Machine-learning estimates, not calculations

monoclinic HfO₂ (P2₁/c), nitrogen-lutetium pair (N_{O}–Lu_{Hf}) / surrogate DFT-HSE06 / binding energy of the complex (positive if bound) for Lu_{Hf}′ + N_{O}′ → (Lu_{Hf}-N_{O})′′ -0.42 eV
4H-SiC, selenium-magnesium pair (Se_{C}–Mg_{Si}) / ML-estimated DFT-HSE06 (remark: shallow levels aren't counted) / (+/0) defect level above the top of the valence band 0.36 eV